Calculated results with some random noise added

β-Ga2O3, S_O-Si_Ga pair by approximate HSE06 → binding energy (positive if they attract) (Fermi level at the conduction band's bottom) -0.52 eV
Hf0.5Zr0.5O2 in hafnia's polar orthorhombic form, with Hf and Zr in alternate (001) planes, complex of Sr on the Hf site and substitutional Y on the Hf sublattice by approximate HSE06 (remark: the host may rearrange around Sr_Hf(+1)) → stabilization energy of the pair in Sr_Hf(+1) + Y_Hf(-1) → Sr_Hf–Y_Hf(0) 0.45 eV
rock-salt MgO, Sc substituting for Mg and one F atom in place of a host O atom side by side by approximate HSE06 → binding energy associated with F_O(+1) + Sc_Mg(0) → F_O–Sc_Mg(+1) 0.14 eV
Si-I, Se on Si's site next to interstitial N by approximate HSE06 → fixed-charge binding energy for Se_Si(+1) + N_i(0) → Se_Si–N_i(+1) 1.82 eV
monoclinic ZrO2 (P21/c), N_O substitution paired with Y at a Zr site by approximate HSE06 → binding energy at E_F = the conduction band's bottom -0.24 eV
α-quartz SiO2 (P3221), N_O-Na_i complex by approximate HSE06 → binding energy (positive if they attract) (N_O(-1) + Na_i(+1) → N_O–Na_i(0)) 1.46 eV
α-GaN, one H atom in an interstitial position immediately neighbouring the Mg_Ga substitutional defect by approximate HSE06 → binding energy (positive if they attract) (Fermi level at mid-gap) 1.13 eV
wurtzite ZnO (P63mc), one Na atom in place of a host Zn atom in the first coordination shell of an interstitial Zn atom by approximate HSE06 (remark: Na_Zn–Zn_i(+1) has rearranged away from the named sites; a level of Na_Zn may be missing) → binding energy, neutral complex from neutral partners 4.77 eV
rutile GeO2, interstitial H atom with interstitial H as its nearest neighbour by approximate HSE06 → stabilization energy of the pair in H_i(+1) + H_i(+1) → H_i–H_i(+2) 0.09 eV
wurtzite AlN, N monovacancy in the first coordination shell of substitutional Mg on the Al site by approximate HSE06 → pair binding energy at total charge -2 -0.2 eV
monoclinic HfO2, titanium on the hafnium site next to interstitial oxygen by approximate HSE06 → complex binding energy for total charge +2 0.45 eV
α-Al2O3, Hf replacing an Al atom paired with Zn replacing an Al atom by approximate HSE06 → binding energy of the neutral pair 6.36 eV
4H-SiC, extra, interstitial C atom next to interstitial N by approximate HSE06 (remark: N_i can rearrange into a lower defect) → binding energy, neutral complex from neutral partners 3.1 eV
rutile SnO2 (P42/mnm), In_Sn substitutional defect and Al on the Sn sublattice on neighbouring sites by approximate HSE06 (remark: the host may rearrange around Al_Sn–In_Sn(+1)) → binding energy (positive if they attract) (Al_Sn(+1) + In_Sn(0) → Al_Sn–In_Sn(+1)) 1.2 eV
diamond (C), Si_C-V_C pair by approximate HSE06 → reaction energy gain for Si_C(0) + v_C(-1) → Si_C–v_C(-1) 5.85 eV
cubic In2O3, nearest-neighbour pair of one F atom in place of a host O atom and Hf substituting for In by approximate HSE06 → Fermi-level-dependent binding energy at mid-gap -0.61 eV
hafnon, HfSiO4, Ti on Hf's site next to a vacancy of Hf by approximate HSE06 → neutral-state association energy 1.18 eV
ZB GaAs, Se_As substitution beside an indium atom occupying a gallium site by approximate HSE06 → binding energy with pair and constituents neutral -0.12 eV
InGaZnO4 (P2/m), single Mg atom replacing Zn in the first coordination shell of a single N atom replacing O, an ordered alloy by approximate HSE06 → binding energy (positive if they attract) (between neutral defects) -0.23 eV